Estimates for ideal, clean interfaces

Within ML-estimated r2SCAN+rVV10, AgMg(110) in contact with NbB(010) (remark: this method has passed no lab check, and failed one on pairs that react) is found to have an ideal work of separation of 2.6 J/m².
F-43m ZrCoBi(100) on I41/amd ThCl4(001) was studied in ML-estimated r2SCAN+rVV10, where its ideal work of separation equals 0.8 J/m².
tetragonal PdHg(101) grown on monoclinic In6S7(001) was studied in ML-estimated r2SCAN+rVV10 (remark: this method failed a lab check: work of separation), where its ideal work of separation equals 0.6 J/m².
Within ML-estimated r2SCAN+rVV10, α-V2C(111) grown on tetragonal NbTe4(100) is found to have an ideal work of separation of 2.3 J/m².